Surrogate-model predictions

{"compound": "P63/m Nb3Se4(10-10) on Pa-3 MgTe2(100)", "method": "surrogate r2SCAN+rVV10", "remark": "this method failed a lab check: work of separation", "interfacial work of separation [J/m²]": 1.1}
{"compound": "Pnma HfSi(210) on P-3m1 Ti2O(01-11)", "method": "surrogate r2SCAN+rVV10", "interfacial work of separation [J/m²]": 2.7}